Machine-learning estimates, not calculations

Immm Ti3B4(001) on Pnma NiSi(011) | surrogate r²SCAN+rVV10 | W_sep 3.54 J m⁻²
CaCN2 (01-12) [R-3m]/ZrO2 (100) [P42/nmc] stack | surrogate r²SCAN+rVV10 | W_sep 1.88 J m⁻²